Estimated by a model fitted to DFT

Crystal, Method, Remark, Result
R-3m RbNdSe2(10-11) on Fm-3m SrS(100), ML-r2SCAN+rVV10, -, interface separation energy 0.29 J m⁻²
R3m indium monoselenide (0001) on a P-421m barium triselenide (101) substrate, ML-r2SCAN+rVV10, -, interface separation energy 0.28 J m⁻²
P63/mmc Ti(0001) on R-3c Ni3C(01-12), ML-r2SCAN+rVV10, -, interface separation energy 5.25 J m⁻²
Pm-3m Cu3Au(100) on a P-4m2 Si3Ge(112) [diamond structure (110)] substrate, ML-r2SCAN+rVV10, this method failed a lab check: work of separation, interface separation energy 2.78 J m⁻²
P42/mnm CoGa3(001) on a P21/c neodymium diselenide (100) substrate, ML-r2SCAN+rVV10, this method failed a lab check: work of separation, interface separation energy 1.31 J m⁻²
P63/mmc SrCuAs(11-20) on a Fm-3m lead selenide (111) substrate, ML-r2SCAN+rVV10, -, interface separation energy 1.08 J m⁻²
P63/mmc zirconium(0001) on an Im-3m tungsten(100) substrate, ML-r2SCAN+rVV10, -, interface separation energy 5.41 J m⁻²
Fm-3m lithium selenide (110) on a Cmcm potassium cuprate(III) (110) substrate, ML-r2SCAN+rVV10, -, interface separation energy 0.56 J m⁻²
zirconium(0001) on a berlinite-type gallium phosphate (01−12) substrate, ML-r2SCAN+rVV10, this method failed a lab check: a work of adhesion's change between two substrates, work of interfacial separation per unit area 2.51 J m⁻²
cadmium(0001) on a silica(101) (α-cristobalite type) substrate, ML-r2SCAN+rVV10, this method failed a lab check: a work of adhesion's change between two substrates, work of interfacial separation per unit area 0.27 J m⁻²
Pm-3m TmIn3(100) on a Pm-3m TbMg(110) substrate, ML-r2SCAN+rVV10, -, interface separation energy 1.99 J m⁻²
Pm-3m TmAu(110) on a Fm-3m scandium dodecaboride (110) substrate, ML-r2SCAN+rVV10, -, interface separation energy 3.26 J m⁻²
P-3m1 Zr5Te6(11-20) on a Pm-3m TbZn(110) substrate, ML-r2SCAN+rVV10, -, interface separation energy 1.84 J m⁻²
P63/mcm Ta5N6(0001) on a R-3m boron suboxide (0001) substrate, ML-r2SCAN+rVV10, this method failed a lab check: work of separation, interface separation energy 3.05 J m⁻²
P63/mmc Nb2AlC(0001) on a P3121 IrGe4(0001) substrate, ML-r2SCAN+rVV10, -, interface separation energy 4.24 J m⁻²
I4/mmm zirconium trialuminide (001) on a P42/mnm ruthenium dioxide (110) substrate, ML-r2SCAN+rVV10, -, interface separation energy 3.71 J m⁻²
Fm-3m copper(111) on a P63mc cadmium selenide (0001)A substrate, ML-r2SCAN+rVV10, this method failed a lab check: work of separation, interface separation energy 1.31 J m⁻²
Pm-3n niobium-germanium(100) on a P4/nmm SmSF(001) substrate, ML-r2SCAN+rVV10, this method failed a lab check: work of separation, interface separation energy 2.02 J m⁻²
I4/mmm NbPd3(112) on a Pnma yttrium orthoaluminate (001) substrate, ML-r2SCAN+rVV10, this method failed a lab check: work of separation, interface separation energy 2.13 J m⁻²
R-3m NaInSe2(10-14) on a P4/nmm BaZrN2(001) substrate, ML-r2SCAN+rVV10, -, interface separation energy 0.8 J m⁻²
Pm-3m ErMg(100) on a P213 cobalt monosilicide (100) substrate, ML-r2SCAN+rVV10, -, interface separation energy 3.36 J m⁻²
lithium(110) on an anti-CdI2-type tantalum hemicarbide (01−12) substrate, ML-r2SCAN+rVV10, "this method has passed no lab check, and failed one on pairs that react", work of interfacial separation per unit area 2.26 J m⁻²
Pm-3m MgAu(110) on an I-42d copper gallium diselenide (110) substrate, ML-r2SCAN+rVV10, this method failed a lab check: work of separation, interface separation energy 1 J m⁻²
Pm-3m lead titanate (100) on an I4/mcm barium ditelluride (101) substrate, ML-r2SCAN+rVV10, -, interface separation energy 0.7 J m⁻²